Estimates, from a fitted model

Figure 3. Structure of B3K3Na6O12S, whose ML-estimated band gap is 4.33 eV.
The room-temperature ML-estimated band gap of BaRbCS3F is 3.96 electron volts.
IIRC the ML-estimated energy gap of Ba2ScSb0.3Bi0.7S6 is around 2.2 eV.
Bear in mind that Cd2Si (cadmium silicide) has an ML-estimated Vickers hardness of 3.42 GPa.
> what's the room-temperature ML-estimated enthalpy of formation of Lu3Pd4?
-0.88 eV/atom
The ML-estimated dielectric constant exhibited by Al3Nb3O21Sb2Ti3 is 62.
As for TmVSe4 (thulium vanadium selenide), its ML-estimated formation enthalpy is -1.1 eV/atom.
Working with LaSnNbO6 (lanthanum tin niobium oxide)? Remember its ML-estimated static relative permittivity is 24.1.